formula  symmetry  case  theory  remark  result
(H3O)SbF6  I213  -  ML-HSE06  -  predicted band-gap energy 7.44 eV
Tl(0001)/Si-terminated La2SiO5(010) stack  -  -  ML-r2SCAN+rVV10  this method failed a lab check  ideal work of separation 0.47 J m-2
tetragonal Pa5Si2O4  No. 140  (001) slab  ML-r2SCAN  -  surface energy γ 1.23 J m-2
hexagonal Sm3Co11B4  No. 191  -  ML-PBEsol  -  room-temperature resistivity 62 μΩ cm
orthorhombic SrS3 (strontium trisulfide)  No. 41  hydrogen interstitial  ML-r2SCAN+rVV10 with HSE06 band edges  further charges may be stable  E(0/-) - E_VBM 0.36 eV
c-BN(001) covered by MoIr3  -  -  ML-r2SCAN with HSE06 band edges  this method failed a lab check  Schottky barrier height for electrons 3.56 eV
trigonal PbTiTeO6  No. 149  -  ML-HSE06  -  predicted band-gap energy 2.78 eV
amorphous Y56Si44 oxide  -  -  ML-r2SCAN  a learned potential made the glass  predicted energy gap including band tails 4.58 eV